The numbers that follow are not calculations or measurements: all are machine-learned estimates of what the specified method would give. Some random noise has been added.

For the best-site segregation energy for the LaH2/Si(111) heterointerface hosting an extra Nb atom between lattice sites (remark: an idealized interface), the ML-estimated r2SCAN value is -0.2 eV.
With the ML-estimated r2SCAN functional, the dopant segregation energy for interstitial Ni in the interfacial region of ScCu/Si(001) (remark: an idealized interface) works out to about -1.0 eV.
Applied to the Al interstitial adjacent to the Zn_i defect in tetragonal SrTiO3, ML-estimated HSE06 gives the neutral complex binding energy as 0.1 eV.
System: the Cl-on-N substitution and substitutional Cr on the Ga site on neighbouring sites in wurtzite GaN; functional: ML-estimated HSE06; pair binding strength (energy by which the neutral pair lies below its separate neutral constituents): 0.67 eV.
For the Pt/Si(110) heterointerface hosting an interstitial Ru atom (remark: an idealized interface), the segregation energy (final minus initial energy as the dopant leaves the semiconductor interior for the best interface site) at the ML-estimated r2SCAN level of theory is about -1.82 eV.
Question: For one Na atom in place of a host Ge atom adjacent to the Cd-on-Si substitution in SiGe, what is the binding energy (energy released when two neutral defects form a neutral pair) in ML-estimated HSE06? Answer: 1.40 eV.
For the In(101)/V-ended VB2(0001) (aluminium diboride structure) junction incorporating F at a coverage of 1.14 ML (remark: this method has passed no lab check, and failed one on pairs that react), we find the ML-estimated r2SCAN+rVV10 impurity-modified work of separation to be about 0.3 J/m2.
According to ML-estimated HSE06, the complex binding energy (sum of the two neutral formation energies minus that of the neutral pair) for the nearest-neighbour pair of a single Fe interstitial and Ti at an interstitial site in Si3N4 (P63/m) equals about 1.8 eV.
